Estimates for ideal, clean interfaces

P21/c MoO2(100) on I-42d ZnSnSb2(110) / surrogate r²SCAN+rVV10 (remark: this method failed a lab check: work of separation) / W_sep: 0.78 J/m2
AgMg(110) coating on TiO2-terminated SrTiO₃(001) / surrogate r²SCAN+rVV10 (remark: this method failed a lab check: a work of adhesion's change between two substrates) / W_sep: 1.29 J/m2
cubic ZnSe(110) deposited on tetragonal PrOBr(001) / surrogate r²SCAN+rVV10 / W_sep: 0.22 J/m2
cubic ScAs(100) deposited on tetragonal TiAl(001) / surrogate r²SCAN+rVV10 / W_sep: 3.71 J/m2
orthorhombic V₃B₄(001) deposited on tetragonal BaNb₄O₆(100) / surrogate r²SCAN+rVV10 / W_sep: 6.05 J/m2
Pmc21 InGaN2(100) [wurtzite (11-20)] on P213 RuSi(110) / surrogate r²SCAN+rVV10 / W_sep: 2.71 J/m2
Fm-3m Rh(111) on P42/mnm MgF2(101) / surrogate r²SCAN+rVV10 (remark: this method failed a lab check: work of separation) / W_sep: 0.71 J/m2
hexagonal WSe₂(0001) deposited on cubic ZnSe(110) / surrogate r²SCAN+rVV10 / W_sep: 0.26 J/m2
tetragonal FePt(001) deposited on tetragonal Ga₂Te₅(100) / surrogate r²SCAN+rVV10 (remark: this method failed a lab check: work of separation) / W_sep: 2.08 J/m2
tetragonal TiAl₃(101) deposited on W(110) (Pm3̄n) / surrogate r²SCAN+rVV10 / W_sep: 5.29 J/m2
cubic ThGe(100) deposited on cubic CsCl(100) / surrogate r²SCAN+rVV10 (remark: this method failed a lab check: work of separation) / W_sep: 0.56 J/m2
hexagonal Cr₂AlC(0001) deposited on orthorhombic CsS(010) / surrogate r²SCAN+rVV10 (remark: this method failed a lab check: work of separation) / W_sep: 1.59 J/m2